Q: What does ML-r²SCAN+rVV10 with HSE06 band edges give for Cl incorporated on the O sublattice (Cl_O) in Y2O3(TeO3)2 (P2_1/c) (in the growth limit that most favours this defect) (remark: further charges may be stable)?
A: The formation energy with Fermi level in mid gap is 1.52 eV.

Task: estimate the ML model of the study of a defect (r²SCAN, against HSE06's band edges) result for interstitial Cu in SiO2 (P3121) (remark: further charges may be stable).
Answer: defect's formation energy in mid-gap, under the growth that favours it 2.24 eV